A fitted model's guesses

ML-r²SCAN+rVV10 gives 1L-WSe₂ contacted by TaN(110) an unrelaxed interfacial cleavage energy of 1.20 J m⁻².
ML-r²SCAN+rVV10 predicts that 1L-SnSe contacted by Nb₂CS₂ has an unrelaxed interfacial cleavage energy of 0.43 J m⁻².
ML-r²SCAN+rVV10 gives 1L-HfSe₂ contacted by IrO₂(110) an unrelaxed interfacial cleavage energy of 0.39 J m⁻².
ML-r²SCAN+rVV10 predicts that 1L-PdS₂ contacted by Ni(100) has an unrelaxed interfacial cleavage energy of 2.70 J m⁻².
ML-r²SCAN+rVV10 predicts that 1L-InSe contacted by AuIn₂(111) has an unrelaxed interfacial cleavage energy of 0.34 J m⁻².
ML-r²SCAN+rVV10 predicts that monolayer GaTe on Ti3C2Cl2 has an unrelaxed interfacial cleavage energy of 0.21 J m⁻².
ML-r²SCAN+rVV10 gives 1L-BiOCl contacted by Co(101̄0) an unrelaxed interfacial cleavage energy of 0.54 J m⁻².
ML-r²SCAN+rVV10 gives 1L-PdS₂ contacted by graphite an unrelaxed interfacial cleavage energy of 0.31 J m⁻².
ML-r²SCAN+rVV10 predicts that monolayer MoSSe (Se side down) on TiS2 has an unrelaxed interfacial cleavage energy of 0.30 J m⁻².
ML-r²SCAN+rVV10 gives 1L-SnSe₂ contacted by In(101) an unrelaxed interfacial cleavage energy of 0.88 J m⁻².
ML-r²SCAN+rVV10 predicts that monolayer WSSe (S side down) on Al(110) has an unrelaxed interfacial cleavage energy of 0.59 J m⁻².
ML-r²SCAN+rVV10 predicts that 1L-MoSe₂ contacted by AuAl₂(111) has an unrelaxed interfacial cleavage energy of 0.61 J m⁻².